Bi in R-3m, dilute Ge solute
functional: ML-r2SCAN+rVV10
ΔH$_{sol}$ (elemental solute reference): 0.67 eV

AlF$_3$(01$\bar{1}$2) (rhombohedral trifluoride type)–Pb(111) interface
functional: ML-r2SCAN+rVV10 with HSE06 band edges
E$_c$ − E$_F$ at the interface: 1.34 eV

LiBr in P6$_3$mc, (10$\bar{1}$0) slab
functional: ML-DFT-r2SCAN
VBM depth below vacuum: 7.42 eV

Ba2LuScH2O4 in I4/mmm
functional: ML-DFT-r2SCAN
static k value: 20.9

trigonal Re1 S35 W18 in P3m1
functional: ML-r2SCAN+rVV10
hole eff. mass: 1.42 mₑ

NaVSb$_2$ in I4/mmm, (112) slab
functional: ML-r2SCAN+rVV10
surface energy per unit area: 0.54 J/m^2

PbGeO$_3$/BiGaO$_3$, coherently strained to (001)-oriented CaTiO$_3$
functional: an ML model of a dielectric-dependent hybrid+SOC
remark: this method failed a lab check
CBO (BiGaO$_3$ relative to PbGeO$_3$): 2.61 eV

Sc$_2$ZrAl in P4/mmm
functional: ML-DFT-PBEsol
estimated band-gap energy: 0.00 eV

SrZrO$_3$/Sr$_{0.5}$Pb$_{0.5}$ZrO$_3$, coherently strained to (001)-oriented KTaO$_3$
functional: an ML model of a dielectric-dependent hybrid+SOC
remark: this method failed a lab check
CBO (Sr$_{0.5}$Pb$_{0.5}$ZrO$_3$ relative to SrZrO$_3$): -0.42 eV

V$_2$Ni$_3$Ir$_4$ in C2/m
functional: ML-DFT-r2SCAN
plasma energy: 3.47 eV

Rb$_2$PtF$_6$ in P$\bar{3}$m1
functional: ML-r2SCAN and r2SCAN+rVV10
optical permittivity ε$_{opt}$: 2.42

Nb$_6$C$_5$/InAlP$_2$(110) contact
functional: ML-DFT-r2SCAN
interface energy per unit area: 1.09 J/m^2

Ba6Zn3In2Ag8 in P321
functional: ML-DFT-r2SCAN
remark: without LO-TO splitting
maximum zone-center phonon frequency (no LO-TO splitting): 164 cm⁻¹

Nb5VMn4 in P4/mmm
functional: ML-DFT-r2SCAN
estimated band-gap energy: 0.00 eV

amorphous Al58Mo42 oxide
functional: ML-r2SCAN with HSE06's shift
remark: a learned potential made the glass; this method failed a lab check
estimated Tauc band gap: 4.07 eV

ZrAs in Im$\bar{3}$m, (110) slab
functional: ML-RPBE
RPBE adsorption energy of H: -0.49 eV